Please note that all values here are machine-learned estimates of the indicated method's results, not actual calculations or measurements. Some random noise has been added.

The entry for Ni(001)/Ta-ended ε-TaN-type TaN(0001) with O at an areal density of 7.5 nm^-2 between film and substrate (remark: this method has passed no lab check, and failed one on pairs that react) records the estimated r2SCAN+rVV10 separation energy per unit area (after relaxation, impurity kept on the side that minimizes the energy) as 2.3 J/m².
For the Cu(111)/Hf-ended HfB2(0001) (aluminium diboride structure) junction incorporating Al at an areal density of 2.6 nm^-2 (remark: not checked against measurements), the estimated r2SCAN relaxed film-substrate work of separation is 3.6 J/m².
For the work of separation (relaxed, with the impurity staying on whichever surface gives the lower energy) for an interface holding an amount of Cr equivalent to 0.43 ML between Ti(0001) and Ga-ended 211 MAX-type Ti2GaC(0001) (remark: not checked against measurements), the estimated r2SCAN value is about 3.9 J/m².
Estimated r2SCAN | a layer of W(110) on a substrate of MgO(001) (rock salt structure) with O at an areal density of 4.5 nm^-2 sandwiched between them (remark: not checked against measurements) | relaxed film-substrate work of separation | about 0.7 J/m2
The relaxed work of adhesion that estimated r2SCAN assigns to Sn(100) on rock salt-type VN(001) with F impurities at 8.0e14 cm⁻² where the two meet (remark: not checked against measurements) is about 0.47 J/m2.
The table lists the estimated r2SCAN+rVV10 work of separation for an interface holding C at a dose of 1.2e15 cm^-2 between In(101) and TaN-ended ε-Fe2N-type Ta2N(-12-11) (remark: this method has passed no lab check, and failed one on pairs that react) as about 1.08 J/m2.
Density functional theory with estimated r2SCAN puts the work of adhesion (energy per area to part the interface into relaxed surfaces, leaving the impurity where the energy is lower) for Au(001) deposited over an amount of C equivalent to 1/2 ML on ζ-Fe2N-type W2C(101) (remark: not checked against measurements) at about 1.4 J/m².
The separation energy per unit area (after relaxation, impurity kept on the side that minimizes the energy) obtained with estimated r2SCAN for Pt(111) on lithium metasilicate-type Li2SiO3(100) with S at 2/3 monolayer coverage trapped beneath the film (remark: not checked against measurements) is about 0.15 J/m².
With estimated r2SCAN+rVV10, the relaxed interfacial work of separation for Co(0001)/tetragonal zirconia-type ZrO2(101) with S at a coverage of 1/4 ML between film and substrate (remark: this method failed a lab check: a work of adhesion's change between two substrates) is 0.4 J/m².
For the relaxed work of separation (cost per unit area of detaching the film, with the impurity on the more favourable face) for Pt(001) deposited over Mg at an areal density of 7.3 nm^-2 on O-ended delafossite-type PdCoO2(0001) (remark: this method has passed no lab check, and failed one on pairs that react), the estimated r2SCAN+rVV10 value is 3.77 J/m².
If you need the relaxed separation work (lower of the values for leaving the impurity on the film or on the substrate) for the In(101)/Nb-ended NbB2(0001) (aluminium diboride structure) stack with F at 4.0 atoms per nm² between the layers (remark: this method has passed no lab check, and failed one on pairs that react), estimated r2SCAN+rVV10 gives 2.3 J/m2.
Method: estimated r2SCAN; property: relaxed work of adhesion; structure: an overlayer of V(110) on Ti5Si3(10-10) (Mn5Si3 structure) with N at an areal density of 10.6 nm^-2 at the buried interface (remark: not checked against measurements); value: about 3.2 J/m2.
The predicted relaxed adhesion energy (work per area to split the interface, minimized over which surface keeps the impurity) for the TiN(001)/tungsten carbide-type TaN(10-10) interface with 9.5e14 atoms/cm² of S (remark: not checked against measurements), using estimated r2SCAN, is 0.04 J/m².
